Approximate values: calculated results with some random noise added.

The approximate r2SCAN+rVV10 with HSE06 band edges value of the CBO (PtSe₂ − In₂Se₃-tet) for monolayer PtSe₂ stacked on monolayer In2Se3-tet is about -0.37 eV.
The CBO (PbO − In₂Se₃-tet) obtained with approximate r2SCAN+rVV10 with HSE06 band edges for monolayer PbO stacked on monolayer In2Se3-tet is 2.1 eV.
Within the approximate r2SCAN+rVV10 with HSE06 band edges approximation, the CBO (MoTe₂ − SnSe) for monolayer MoTe₂ stacked on monolayer SnSe takes the value about -0.63 eV.
For the CBO (Mo₀.₂₅W₀.₇₅S₂ − MoSi₂N₄) of monolayer MoₓW₁₋ₓS₂ (x = 0.25) stacked on monolayer MoSi₂N₄, approximate r2SCAN+rVV10 with HSE06 band edges yields -0.15 eV.
[approximate r2SCAN+rVV10 with HSE06 band edges] The CBO (LaOBr − MoO₃) for monolayer LaOBr stacked on monolayer MoO₃ is about 3.79 eV.
